At the ML-DD-RSH-CAM level, H(i) in N2WZn in P63/mmc, no. 194 (remark: further charges may be stable) shows a transition level ε(0/+) measured from the VBM of 0.94 eV.

According to ML-HSE, Te(Mg) in ordered Hg0.5Mg0.5Te in Cm, no. 8 (remark: further charges may be stable) has a transition level ε(0/+) measured from the VBM of 0.51 eV.

According to ML-r²SCAN+rVV10 with HSE06 band edges, Er on Ca's site in SrCaSe2 in P4/nmm (remark: further charges may be stable; 4f levels left out) has a transition level ε(0/+) measured from the VBM of 2.98 eV.

At the ML-DD-RSH-CAM level, v(S) in Ag3BS3 in R-3c, no. 167 (remark: further charges may be stable) shows a transition level ε(0/+) measured from the VBM of 1.01 eV.

According to ML-r²SCAN with HSE06 band edges, S on F's site in ZnPtF6 in R-3 (remark: further charges may be stable) has a transition level ε(0/+) measured from the VBM of 1.35 eV.

At the ML-r²SCAN with HSE06 band edges level, Ta(P) in Ca4P8Sr in C2/m, no. 12 (remark: further charges may be stable) shows a transition level ε(0/+) measured from the VBM of 0.98 eV.

At the ML-HSE level, Ho(Zn) in zinc sulfide (ZnS) in F-43m, no. 216 (remark: further charges may be stable; 4f levels left out) shows a transition level ε(0/+) measured from the VBM of 3.34 eV.

At the ML-r²SCAN with HSE06 band edges level, O(i) in CdNiO2 in Cm, no. 8 (remark: further charges may be stable) shows a transition level ε(0/+) measured from the VBM of 0.70 eV.

At the ML-HSE level, Br on Te's site in YAuTe2 in P3m1 (remark: further charges may be stable) shows a transition level ε(0/+) measured from the VBM of 0.98 eV.

At the ML-DD-RSH-CAM level, Eu(Cu) in enargite-type copper selenophosphate (remark: further charges may be stable) shows a transition level ε(0/+) measured from the VBM of 1.38 eV.

According to ML-HSE, v(Al) in yttrium aluminium monoclinic (YAM) (remark: further charges may be stable) has a transition level ε(0/+) measured from the VBM of 1.97 eV.

According to ML-r²SCAN with HSE06 band edges, v(N) in BiCa3N3 in Imm2, no. 44 (remark: further charges may be stable) has a transition level ε(0/+) measured from the VBM of 1.00 eV.